Rough figures, taken from calculations and perturbed at random

approximate HSE06 gives N on O's site next to interstitial H in monoclinic HfO2 a binding energy (positive if they attract) (N_O(+1) + H_i(+1) → N_O–H_i(+2)) of 0.46 eV.